1L ZrS2 contacted by ZrSiSe | ML-r2SCAN+rVV10 | unrelaxed work of separation W_sep: 0.26 J m-2
amorphous Si50La38Y12 oxide | ML-HSE06 hybrid DFT (remark: a learned potential made the glass) | predicted E_gap (incl. tail states): 5.74 eV
RuZnAl4Ta2Y4 in Pmc2_1 | ML-r2SCAN meta-GGA | B0: 96 GPa
YCu2/4H-SiC(0001) metal-semiconductor junction | ML-r2SCAN with HSE06 band edges (remark: this method failed a lab check) | φBn: 1.31 eV